Estimated by a model fitted to DFT

{"formula": "θ-Al2O3", "case": "Ge on Al's site next to interstitial H", "xc": "estimated HSE06", "binding energy (positive if they attract) (Ge_Al(+1) + H_i(-1) → Ge_Al–H_i(0)) [eV]": 1.23}
{"formula": "wurtzite AlN", "case": "Sn_Al substitution beside Sc substituting for Al", "xc": "ML-HSE06", "charge-neutral pair binding energy [eV]": 0.22}
{"formula": "rhombohedral LaAlO3", "case": "complex of W replacing an Al atom and a Li interstitial", "xc": "ML-HSE06", "complex binding energy, W_Al(-1) + Li_i(+1) + e⁻ → W_Al–Li_i(-1) [eV]": 0.51}
{"formula": "HfO2", "sg": "Pca21", "case": "H interstitial paired with an interstitial Fe atom at nearest-neighbour distance", "xc": "ML-predicted HSE06", "charge-conserving binding energy for Fe_i(+1) + H_i(+1) → Fe_i–H_i(+2) [eV]": -0.12}
{"formula": "InP", "sg": "F-43m", "case": "+2 state of interstitial W, zinc-blende", "xc": "ML-estimated r2SCAN", "migration enthalpy [eV]": 1.24}
{"formula": "sinoite (Si2N2O)", "case": "Fe occupying one Si site as a nearest neighbour of an empty Si lattice site", "xc": "ML-HSE06", "energy gain upon Fe_Si(-1) + v_Si(-3) → Fe_Si–v_Si(-4) [eV]": -0.91}
{"formula": "2H-WSe2", "sg": "P63/mmc", "case": "complex of Ti on the W sublattice and Te occupying one Se site at nearest-neighbour separation", "xc": "ML-estimated HSE06", "remark": "shallow levels aren't counted", "0/-1 level, VBM-referenced [eV]": 0.25}
{"formula": "Hf0.5Zr0.5O2 in hafnia's polar orthorhombic form, with Hf and Zr in alternate (001) planes", "case": "substitutional Lu on the Zr site next to an extra H atom between lattice sites", "xc": "ML-HSE06", "remark": "shallow levels aren't counted", "CBM-referenced depth of ε(+1/0) [eV]": 5.12}
{"formula": "hexagonal La2O3", "case": "Cl_i in charge state +3", "xc": "ML-predicted r2SCAN", "long-range migration barrier [eV]": 1.57}
{"formula": "rutile SnO2", "case": "substitutional Mn on the Sn sublattice paired with a Mn interstitial", "xc": "estimated HSE06", "remark": "shallow levels aren't counted", "transition level above valence band (+3/+2) [eV]": 1.01}
{"formula": "hexagonal BN", "case": "nearest-neighbour configuration of the P-on-B substitution and substitutional N on the B site", "xc": "surrogate HSE06", "remark": "shallow levels aren't counted", "transition level above valence band (-1/-2) [eV]": 5.22}
{"formula": "SiGe", "sg": "F-43m", "case": "Ni_i carrying total charge 0, ordered zinc-blende", "xc": "ML-estimated r2SCAN", "migration barrier [eV]": 0.57}